Compound, Space group, System, Method, Remark, Result
Hf2Zn3Si3Au6Se7S9, P-1, -, ML-DD-r2SCANH with spin-orbit coupling, -, predicted band-gap energy 2.43 eV
Li18La3Te6As13, P63mc, -, ML-DFT-r2SCAN, -, shear modulus of elasticity 21.4 GPa
Br10 I2 Mg1 Sn1 Tl8, P-1, -, ML-r2SCAN+rVV10, -, conduction-band effective mass 0.52 mₑ
amorphous Ta0.8Ge0.2O2 on 4H-SiC, -, -, ML-r2SCAN with hybrid band edges, a learned potential made the glass; this method failed a lab check, "conduction band offset (CBO, the insulator relative to the semiconductor) 0.47 eV"
Cd1 Mg2 Se4 Zn1, I-42m, N_Se defect, ML-r2SCAN+rVV10 with HSE06 band edges, further charges may be stable, (0/-1) thermodynamic transition level above the valence band edge 0.53 eV
Rb2AlH2F3, Cmmm, (131) surface, ML-DFT-r2SCAN, -, ionization potential 4.95 eV
In0.5625Al0.4375As0.875Sb0.125/In0.4375Al0.5625As on GaSb(001), -, -, ML-HSE06 + spin-orbit coupling, this method failed a lab check, electron barrier from the first layer into the second layer 0.17 eV
1L Bi2Te3 on a Zn(0001) electrode, -, -, ML-r2SCAN+rVV10 with HSE06 band edges, this method failed a lab check, ΦBn -0.67 eV
Cl1 Dy1 H2 O2, P21/m, -, ML-DFT-HSE06, -, high-frequency dielectric constant ε∞ 3.22
non-crystalline In19.2Al15.7Zr4.3O60.9, -, -, ML-r2SCAN with HSE06's shift, a learned potential made the glass; this method failed a lab check, predicted Tauc gap 3.36 eV
O15 P5 Pb2 Rb1, Pc, -, ML-DFT-r2SCAN, -, formation energy -2.26 eV per atom
Os3Pb, P63/mmc, -, ML-DFT-r2SCAN, -, predicted band-gap energy 0.00 eV
Cu2HgSiTe4(001) [I-42m] with a TiN(100) [Fm-3m] overlayer, -, -, ML-r2SCAN+rVV10 with HSE06 band edges, this method failed a lab check, ΦBn -0.03 eV
Bi2 Ca1 Sn2, R-3m, -, ML-DFT-HSE06, -, predicted band-gap energy 0.00 eV
TaCr2/c-BN(110) interface, -, -, ML-r2SCAN with HSE06 band edges, this method failed a lab check, ΦBn 3.05 eV
Pd, Fm-3m, dilute P solute, ML-DFT-r2SCAN, -, solution energy E_sol (elemental solute reference) -0.94 eV
Au4 Fe1 Sc1 Ti4 Y1, Pmmm, -, ML-DFT-r2SCAN, -, bulk modulus 119 GPa
As4 Ba1 Ce2 Sr1, P2/m, -, ML-DFT-HSE06, -, predicted band-gap energy 0.96 eV
CaGa4O7(100) [C2/c] with a TiN(100) [Fm-3m] overlayer, -, -, ML-r2SCAN+rVV10 with HSE06 band edges, this method failed a lab check, ΦBn 0.70 eV
Br2 Ge1 Sc2, R-3m, -, ML-DFT-HSE06, -, predicted band-gap energy 0.37 eV
1L SnS2 on an In(001) electrode, -, -, ML-r2SCAN+rVV10 with HSE06 band edges, this method failed a lab check, ΦBn 0.20 eV
Cu12 O16 Pb3 Zn1, P-1, at 300 K, ML-DFT-r2SCAN, -, κ_lat without phonon-isotope scattering 2.74 W/(m K)
BaZrxTi1−xO3 (x = 0.75)/SrxCa1−xZrO3 (x = 0.5) heterojunction (substrate: LaInO3(001)), -, -, an ML model of a dielectric-dependent hybrid + spin-orbit coupling, this method failed a lab check, electron barrier from the first layer into the second layer 1.32 eV
monolayer Sb2Te3 on Os(10-10), -, -, ML-r2SCAN+rVV10 with HSE06 band edges, this method failed a lab check, ΦBn -0.06 eV
amorphous Zr46Hf41Ta13 oxynitride with 15% N, -, -, ML-r2SCAN with HSE06's shift, a learned potential made the glass; this method failed a lab check, predicted Tauc gap 3.87 eV
amorphous SnxSi1−xO2 (x = 0.6)/4H-SiC gate stack, -, -, ML-r2SCAN with hybrid band edges, a learned potential made the glass; this method failed a lab check, "conduction band offset (CBO, the insulator relative to the semiconductor) -0.93 eV"
non-crystalline Nb26.7La2.6O70.7, -, -, ML-r2SCAN+rVV10, a learned potential made the glass, Young's modulus of elasticity 66 GPa
non-crystalline SnBS (atomic ratio Sn:B:S = 15:3:82), -, -, ML-r2SCAN with HSE06's shift, a learned potential made the glass; this method failed a lab check, predicted Tauc gap 1.63 eV
Al1 Bi1 Mn1 O5, Pbam, -, ML-r2SCAN+U, -, conduction-band effective mass 2.14 mₑ
YSn3/4H-SiC(0001) interface, -, -, ML-DFT-r2SCAN, -, interfacial energy 1.19 J m⁻²
BiAlO3/SrSnO3 on YAl0.5Sc0.5O3(001), -, -, an ML model of a dielectric-dependent hybrid + spin-orbit coupling, this method failed a lab check, electron barrier from the first layer into the second layer 0.52 eV
Ce5Hf2O12, C2/m, -, ML-r2SCAN+U, -, bulk modulus 149 GPa